Estimated by a model fitted to DFT

LaSe(100)/AlO₂H(100) stack by ML-predicted r2SCAN+rVV10 (remark: this method failed a lab check: work of separation) -> work of separation 0.84 J/m²
YCu₅(101̄0)/InF₃(101̄4) stack by ML-predicted r2SCAN+rVV10 (remark: this method failed a lab check: work of separation) -> work of separation 3.53 J/m²
MoN(101̄0)/CsCl(100) stack by ML-predicted r2SCAN+rVV10 (remark: this method failed a lab check: work of separation) -> work of separation 1.05 J/m²
hexagonal GaN(0001)B/hexagonal MoS₂(0001) stack by ML-predicted r2SCAN+rVV10 -> work of separation 0.47 J/m²
Fd-3m SrPd2(110) on Fd-3m PrPt2(110) by ML-predicted r2SCAN+rVV10 -> work of separation 3.23 J/m²
ZrSe₃(001)/SiGe(110) stack by ML-predicted r2SCAN+rVV10 -> work of separation 0.65 J/m²
MnPd(110)/Cr₃C₂(001) stack by ML-predicted r2SCAN+rVV10 -> work of separation 3.78 J/m²
Pm-3m FeNi3(100) on Pm-3m Sr3SnO(110) by ML-predicted r2SCAN+rVV10 -> work of separation 1.52 J/m²
FeAl₆(001)/Li₂CeP₂(0001) stack by ML-predicted r2SCAN+rVV10 (remark: this method failed a lab check: work of separation) -> work of separation 1.16 J/m²
CaI₂(0001)/Ca₄As₂O(001) stack by ML-predicted r2SCAN+rVV10 -> work of separation 0.19 J/m²
CuS(0001)/TiGa₃(101) stack by ML-predicted r2SCAN+rVV10 -> work of separation 1.86 J/m²
Re(101̄0)/MnPt(110) stack by ML-predicted r2SCAN+rVV10 -> work of separation 4.2 J/m²
SrN₆(011)/ZnSb(010) stack by ML-predicted r2SCAN+rVV10 -> work of separation 0.3 J/m²
P63/mmc Ta2GaC(0001) on Pbca ZnSb(010) by ML-predicted r2SCAN+rVV10 (remark: this method failed a lab check: work of separation) -> work of separation 2.68 J/m²
CuCl(110)/LiO(101̄2) stack by ML-predicted r2SCAN+rVV10 -> work of separation 0.39 J/m²
V₂AlC(0001)/NbP(101) stack by ML-predicted r2SCAN+rVV10 -> work of separation 4.56 J/m²
NbSi₂(0001)/TiSi₂(001) [Fddd] stack by ML-predicted r2SCAN+rVV10 -> work of separation 4.71 J/m²
P63/mmc Pt2B(0001) on Fd-3m ZrW2(110) by ML-predicted r2SCAN+rVV10 -> work of separation 5.18 J/m²
LiPd(101̄0)/Al(110) stack by ML-predicted r2SCAN+rVV10 -> work of separation 4.07 J/m²
Pd(110)/CoSi(100) stack by ML-predicted r2SCAN+rVV10 -> work of separation 3.93 J/m²
CuMnAs(100)/NbTe₂(201̄) stack by ML-predicted r2SCAN+rVV10 -> work of separation 1.02 J/m²
PtTe₂(0001)/PtSb(101̄0) stack by ML-predicted r2SCAN+rVV10 -> work of separation 0.46 J/m²
Nb₃Si₂(100)/Ra(110) stack by ML-predicted r2SCAN+rVV10 -> work of separation 1.39 J/m²
AlB2-type YSi₂(101̄1)/YNiSb(110) stack by ML-predicted r2SCAN+rVV10 (remark: this method failed a lab check: work of separation) -> work of separation 1.78 J/m²
Os(101̄1)/NdPt₂(110) stack by ML-predicted r2SCAN+rVV10 -> work of separation 4.1 J/m²
C2/c Ta6S(100) on Pnnm NiSb2(010) by ML-predicted r2SCAN+rVV10 -> work of separation 2.51 J/m²
tetragonal MoO₂(100)/Sr(101̄0) stack by ML-predicted r2SCAN+rVV10 -> work of separation 2.56 J/m²
Pnma IrGe(001) on P-31m Ta2N(10-10) by ML-predicted r2SCAN+rVV10 -> work of separation 3.77 J/m²
P42/mnm TaO2(101) on P4mm BaTiO3(110) by ML-predicted r2SCAN+rVV10 (remark: this method failed a lab check: work of separation) -> work of separation 1.65 J/m²
VNi₃(112)/MgMoN₂(0001) stack by ML-predicted r2SCAN+rVV10 (remark: this method failed a lab check: work of separation) -> work of separation 2.6 J/m²
Cu₂ZnSnS₄(100)/BiGaO₃(001) stack by ML-predicted r2SCAN+rVV10 -> work of separation 0.86 J/m²
TmTl(111)/Ag(111) stack by ML-predicted r2SCAN+rVV10 -> work of separation 1.86 J/m²